Sr3Ga [Pnma] by ML-r2SCAN => modulus of elasticity in shear 10 GPa